Predictions of a model fitted to DFT for possibly hypothetical materials

ML-r2SCAN with HSE06 band edges run on cubic Si3N4 (Fd-3m), sulfur interstitial defect, under the most favorable growth conditions for the defect (remark: further charges may be stable) finished: formation energy with Fermi level in mid gap = 8.67 eV
ML-HSE06 hybrid DFT run on tetragonal PbGaF5 (I4/m) finished: estimated band gap = 6.38 eV
ML-r2SCAN meta-GGA run on orthorhombic La2BeO4 (Pnma) finished: hole mass = 2.69 m_e
ML-r2SCAN with HSE06 band edges run on CaAg–aluminum nitride (0001) interface (remark: this method failed a lab check) finished: electron barrier = 2.25 eV
ML-r2SCAN+rVV10 with HSE06 band edges run on iridium oxide (110)/single-layer tin diselenide (remark: this method failed a lab check) finished: electron barrier = 0.49 eV
ML-r2SCAN meta-GGA run on interface between crystalline HfNbN2 and a-ZrO2 (remark: a learned potential made the glass) finished: unrelaxed work of separation = 1.81 J/m²
ML-r2SCAN meta-GGA run on tetragonal DyRh2Ge2(112) surface (I4/mmm) finished: work function = 4.46 eV
ML-r2SCAN meta-GGA run on Al alloyed with Te (T = 850 K) finished: free energy of segregation to grain boundaries = -1.07 eV
ML-r2SCAN+rVV10 run on CaSO4 (I41/a) finished: bulk modulus = 98 GPa
ML-r2SCAN meta-GGA run on rhombohedral KAsO3 (R-3) finished: mean lattice thermal conductivity with one isotope of each element at 300 K by the Boltzmann equation in r2SCAN = 7.9 W/(m K)
ML-rev-vdW-DF2 run on orthorhombic RbPdF5 (Imma) finished: formation energy = -1.87 eV per atom
ML-r2SCAN meta-GGA run on tetragonal Y6Re2Ge9Pt3 (P4mm) finished: estimated band gap = 0.00 eV
ML-r2SCAN+U run on monoclinic Sr14Cd4Ni3O21 (C2/m) finished: bulk modulus = 104 GPa
ML-r2SCAN meta-GGA run on amorphous SiO2/HfO2 with an oxide layer of 75% Pb and 25% Ti (remark: a learned potential made the glass; this method failed a lab check; the HfO2 is largely crystalline) finished: threshold shift = -0.736 V
ML-r2SCAN meta-GGA run on Y6Si6Ni3B7 (P3221), neutral Ni vacancy, Ni-rich finished: formation energy = 2.19 eV
ML-r2SCAN+rVV10 run on Pd2Se3 (Cc) finished: bulk modulus = 46.5 GPa
ML-HSE06 hybrid DFT run on rhombohedral Ag2Zn(CO3)2 (R-3) finished: estimated band gap = 3.23 eV
ML-HSE06 hybrid DFT run on Cr2W2O9 (R-3c), (10-11) surface, from the bulk band edges finished: ionization potential = 7.98 eV
ML-RPBE run on cubic Zr2FeIr(110) surface (Fm-3m) finished: adsorption energy of CO by RPBE = -1.96 eV
ML-HSE06 hybrid DFT run on a-Si0.74Ta0.26O1.13N0.67 (remark: a learned potential made the glass) finished: estimated gap with tail states = 3.27 eV
ML-r2SCAN+rVV10 run on thallium(0001)/osmium diboride (110) interface (remark: this method failed a lab check) finished: work of separation = 1.56 J/m²
ML-HSE06 hybrid DFT run on cubic LiZrCoGe (F-43m) finished: estimated band gap = 1.94 eV
ML-r2SCAN+rVV10 with HSE06 band edges run on platinum(111)/Al-ended lithium aluminate (101) interface finished: electron barrier = 3.83 eV
ML-r2SCAN with hybrid band edges run on amorphous Ge0.6B0.4O1.8 on InAlAs2 (remark: a learned potential made the glass; this method failed a lab check) finished: electron barrier = 1.61 eV